Estimates, from a fitted model

ML-estimated highest zone-centre phonon frequency [cm^-1]
AgCo2Cs is 291
Cs2TiAgNO2 is 914
Bi0.04Gd1.96CuO4 (I4/mmm) is 563
CdHO2 is 2679
Re3ZrNd9O26 is 840
SbSeO is 524
Sr11Ge2N10 (P42/mnm) is 698
HoCr2.8Ga0.2B4O12 is 1321
Mo2AgNdO8 is 894
FeTiSb is 277
Ga2MnCaSb4 is 224
O10Pt3Rb2Y2 is 683
Sr3CaSb2O9 is 762
FeNa2SiF9 is 769